Formula; Symmetry; Case; Theory; Migration barrier [eV]
Cs₂TlVBr₆; Fm-3m; Tl vacancy (Va_Tl) diffusion, ion charge: 1, path: the easiest; ML-r2SCAN+U+rVV10 on a learned potential's paths; 1.08
Pt2Cu; P-3m1; Pt migration by the vacancy mechanism, path: the easiest; ML-r2SCAN on a learned potential's paths; 1.39
Na14Pt2O9; P-3; Na migration by the vacancy mechanism, charge: 1, path: the easiest; ML-r2SCAN+U on a learned potential's paths; 0.56
Ag2CdSiTe2S2; C2; Ag migration by the interstitial mechanism, charge: 1, path: the easiest; ML-HSE06 on a learned potential's paths; 0.15
SrO; Fm-3m; Sr vacancy (Va_Sr) diffusion, ion charge: 2, path: the easiest; ML-r2SCAN on a learned potential's paths; 1.79
ScMn₂Ga₅; Pc; Ga vacancy (Va_Ga) diffusion, path: the easiest; ML-r2SCAN on a learned potential's paths; 0.43
Na₃Pd; Fm-3m; Pd vacancy (Va_Pd) diffusion, path: the easiest; ML-r2SCAN on a learned potential's paths; 0.90
BaSb₂O₆; Pbam; Ba vacancy (Va_Ba) diffusion, ion charge: 2, path: the easiest; ML-HSE06 on a learned potential's paths; 2.27